Estimates, from a fitted model

For each compound: ML-estimated band gap [eV]; ML-estimated volume modulus [GPa]; ML-estimated static dielectric constant ε_s
V3Bi(MgO4)3 is 2.7, 90, 13
magnesium zinc fluoride (Mg$_{0.8}$Zn$_{0.2}$F$_{2}$) (space group P4$_{2}$/mnm, no. 136) is 10.5, 100, 5.8
TlCuGe$_{0.9}$Si$_{0.1}$S$_{3}$ is 1.9, 39, 16
KFe(TeO4)2 is 2.3, 65, 11
KEuSiH$_{4}$S$_{6}$ is 2.2, 24, 7.9
Si$_{0.95}$Pb$_{0.05}$ (space group Fd$\bar{3}$m, no. 227) is 0.72, 90, 13
zinc arsenide (ZnAs$_{4}$) is 0.9, 54, 18
CaNdSbO is 1.5, 68, 22
HoI$_{3}$O$_{9}$ is 4.2, 45, 12
Na2TiO3 is 4.2, 65, 11
dysprosium lutetium selenide (Dy$_{3}$Lu$_{5}$Se$_{12}$) is 1.7, 64, 17
Sr$_{1.84}$Zn$_{0.16}$CaB$_{2}$O$_{6}$ is 6.1, 90, 10
Li$_{2}$GeSeO$_{6}$ is 4.9, 80, 9
B$_{0.12}$Ga$_{0.38}$In$_{0.5}$P$_{0.99}$Sb$_{0.01}$ is 1.7, 80, 13
CaBi$_{2}$As$_{4}$O$_{12}$ is 3.3, 58, 17
ReSO$_{0.03}$Se$_{0.97}$ is 1.3, 100, 14
gadolinium lutetium iron selenide (Gd$_{0.05}$LuFe$_{0.95}$Se$_{3}$) (space group P6$_{3}$cm, no. 185) is 0.56, 54, 16
Ni$_{0.5}$Ba$_{0.5}$CO$_{3}$ is 4.2, 72, 8
CsYSiS$_{4}$ is 3.8, 25, 10
Ni8O15Sr3Ti2 is 2.4, 140, 15
Na3CuSn3Se8 is 1.6, 24, 12
lithium manganese iron sulfide (Li$_{2}$Mn$_{3}$FeS$_{8}$) is 0.8, 57, 14
GeIr$_{1.7}$Rh$_{0.3}$S$_{5}$ is 1.4, 100, 14
P$_{2}$S$_{5}$ is 3.1, 10, 6.1
CaTaSe$_{2}$N is 1.1, 70, 36
TiS0.5Se1.5 is 0.22, 41, 69
Cd$_{3.96}$Pt$_{0.04}$As$_{2}$I$_{3}$ (space group Pa$\bar{3}$, no. 205) is 1.8, 31, 12
K$_{3}$HS is 3.8, 20, 8
Li$_{3}$AlP$_{1.94}$N$_{0.06}$ is 2.5, 50, 13
AsSeBr$_{0.83}$Cl$_{0.17}$ is 2.0, 18, 19
rubidium scandium telluride (RbScTe$_{2}$) is 1.7, 31, 13
barium cadmium iron oxide (Ba$_{2}$CdFe$_{2}$O$_{6}$) is 2.1, 110, 18